Machine-learning estimates

## Fe2GeO5 (C2/c), Cl on O's site
an ML model of the study of a defect (r2SCAN, against HSE06's band edges) results
remark: further charges may be stable
E_form (mid-gap Fermi level, growth conditions favoring the defect): 1.7 eV

## BaAl2O(BO3)2 (Cmcm, No. 63), aluminum-site vacancy (V_{Al}), under the most favorable growth conditions for the defect
ML-r2SCAN with HSE06 band edges results
remark: further charges may be stable
formation energy with the Fermi level at midgap: 4.4 eV

## AgCd2GaTe4 (P-6), Ga vacancy, in the growth that favours it most
ML-r2SCAN+rVV10 with HSE06 band edges results
remark: further charges may be stable
formation energy with the Fermi level at midgap: 1.5 eV

## magnesium aluminium oxide (Fd-3m, No. 227), substitutional lithium on the magnesium site (Li_{Mg}), under the most favorable growth conditions for the defect
ML-r2SCAN with HSE06 band edges results
remark: further charges may be stable
formation energy with the Fermi level at midgap: -0.1 eV

## Zn4In7BiTe2S14 (I-4, No. 82), sulfur self-interstitial (S_{i}), under the most favorable growth conditions for the defect
ML-r2SCAN with HSE06 band edges results
remark: further charges may be stable
formation energy with the Fermi level at midgap: 1.4 eV

## MgO (F-43m), N on O's site
an ML model of the study of a defect (r2SCAN, against HSE06's band edges) results
remark: further charges may be stable
E_form (mid-gap Fermi level, growth conditions favoring the defect): 2.2 eV

## AgCoPtO4 (Imma, No. 74), interstitial sodium (Na_{i})
an ML model of the study of a defect (r2SCAN, against HSE06's band edges) results
remark: further charges may be stable
E_form (mid-gap Fermi level, growth conditions favoring the defect): 3.1 eV

## ZrSnF6 (P2/c), Ca on Zr's site, in the growth that favours it most
ML-r2SCAN+rVV10 with HSE06 band edges results
remark: further charges may be stable
formation energy with the Fermi level at midgap: 0.4 eV

## BaZn2Si2O7 (Cmcm, No. 63), substitutional palladium on the oxygen site (Pd_{O}), under the most favorable growth conditions for the defect
ML-r2SCAN with HSE06 band edges results
remark: further charges may be stable
formation energy with the Fermi level at midgap: 2.7 eV

## Sr2In2O5 (C2/m, No. 12), substitutional phosphorus on the oxygen site (P_{O}), under the most favorable growth conditions for the defect
ML-r2SCAN with HSE06 band edges results
remark: further charges may be stable
formation energy with the Fermi level at midgap: 3.8 eV

## Hf3GeF8 (I-42m, No. 121), fluorine-site vacancy (V_{F})
an ML model of the study of a defect (r2SCAN, against HSE06's band edges) results
remark: further charges may be stable
E_form (mid-gap Fermi level, growth conditions favoring the defect): 1.1 eV

## magnesium ferrite (P2/c, No. 13), interstitial hydrogen (H_{i})
an ML model of the study of a defect (r2SCAN, against HSE06's band edges) results
remark: further charges may be stable
E_form (mid-gap Fermi level, growth conditions favoring the defect): 0.5 eV

## AlSi2S (P-3m1, No. 164), substitutional scandium on the silicon site (Sc_{Si}), under the most favorable growth conditions for the defect
ML-r2SCAN with HSE06 band edges results
remark: further charges may be stable
formation energy with the Fermi level at midgap: 2.7 eV

## discandium trisulfide (Cc, No. 9), sulfur-site vacancy (V_{S}), under the most favorable growth conditions for the defect
ML-r2SCAN+rVV10 with HSE06 band edges results
remark: further charges may be stable
formation energy with the Fermi level at midgap: 0.9 eV

## Cu2Al2TeSe3 (C2, No. 5), substitutional carbon on the tellurium site (C_{Te}), under the most favorable growth conditions for the defect
ML-r2SCAN with HSE06 band edges results
remark: further charges may be stable
formation energy with the Fermi level at midgap: 2.6 eV

## B(CN2)I (P21/m), V on C's site
an ML model of the study of a defect (r2SCAN+rVV10, against HSE06's band edges) results
remark: further charges may be stable
E_form (mid-gap Fermi level, growth conditions favoring the defect): 2.8 eV

## ditin trioxide (R-3, No. 148), interstitial selenium (Se_{i})
an ML model of the study of a defect (r2SCAN+rVV10, against HSE06's band edges, with one trapped carrier's self-interaction removed) results
remark: further charges may be stable
E_form (mid-gap Fermi level, growth conditions favoring the defect): 2.2 eV

## FeGeN2 (C2, No. 5), substitutional carbon on the nitrogen site (C_{N}), under the most favorable growth conditions for the defect
ML-r2SCAN with HSE06 band edges results
remark: further charges may be stable
formation energy with the Fermi level at midgap: 1.7 eV

## boron disulfide (P21/c, No. 14), substitutional phosphorus on the sulfur site (P_{S}), under the most favorable growth conditions for the defect
ML-r2SCAN+rVV10 with HSE06 band edges results
remark: further charges may be stable
formation energy with the Fermi level at midgap: 1.3 eV

## AgHg2GaS4 (I-4, No. 82), mercury-site vacancy (V_{Hg}), under the most favorable growth conditions for the defect
ML-r2SCAN with HSE06 band edges results
remark: further charges may be stable
formation energy with the Fermi level at midgap: 1.4 eV

## hafnium(IV) sulfide (P-3m1, No. 164), interstitial hydrogen (H_{i}), under the most favorable growth conditions for the defect
ML-r2SCAN+rVV10 with HSE06 band edges results
remark: further charges may be stable
formation energy with the Fermi level at midgap: 1.0 eV

## zinc monosulfide (F-43m, No. 216), substitutional fluorine on the sulfur site (F_{S})
an ML model of the study of a defect (r2SCAN, against HSE06's band edges) results
remark: further charges may be stable
E_form (mid-gap Fermi level, growth conditions favoring the defect): 1.0 eV

## Ag2In2Se3S (C2, No. 5), substitutional strontium on the silver site (Sr_{Ag}), under the most favorable growth conditions for the defect
ML-r2SCAN+rVV10 with HSE06 band edges results
remark: further charges may be stable
formation energy with the Fermi level at midgap: 1.1 eV

## Mg2Si2NAs3 (C2, No. 5), substitutional tantalum on the magnesium site (Ta_{Mg})
an ML model of the study of a defect (r2SCAN, against HSE06's band edges) results
remark: further charges may be stable
E_form (mid-gap Fermi level, growth conditions favoring the defect): 3.3 eV